# A fitted model's guesses

| Compound | Theory | Remark | Energy of formation [eV atom⁻¹] |
|---|---|---|---|
| amorphous Zr44Hf31Co25 oxide | ML-r²SCAN+rVV10 | a learned potential made the glass | -3.34 |
| amorphous B73Zn15Ti12 oxide | ML-r²SCAN+rVV10 | a learned potential made the glass | -2.52 |
| amorphous 44.9In2O3-30.4ZnO-24.6WO3 (mol%) | ML-r²SCAN+rVV10 | a learned potential made the glass | -1.86 |
| amorphous Al35Si30Ge30Ir5 oxide | ML-r²SCAN+rVV10 | a learned potential made the glass | -2.57 |
| amorphous Si25.2B11.4Ca4.1O35N24.3 | ML-r²SCAN+rVV10 | a learned potential made the glass | -2.08 |
| amorphous germanium-arsenic-selenium (37 at.% Ge, 31 at.% As and 32 at.% Se) | ML-r²SCAN+rVV10 | a learned potential made the glass | -0.02 |
| amorphous Zr29.3Te4O66.7 | ML-r²SCAN+rVV10 | a learned potential made the glass | -3.34 |
| amorphous Mo89Zn11 oxide | ML-r²SCAN+rVV10 | a learned potential made the glass | -2.22 |
| amorphous Si25.3Ti8O66.7 | ML-r²SCAN+rVV10 | a learned potential made the glass | -3.03 |
| amorphous In84Sb16 oxide | ML-r²SCAN+rVV10 | a learned potential made the glass | -1.76 |
| amorphous Co29Fe38Ta16O17 | ML-r²SCAN | a learned potential made the glass | -0.35 |
| amorphous Zr28.4Ta4.2O67.4 | ML-r²SCAN+rVV10 | a learned potential made the glass | -3.57 |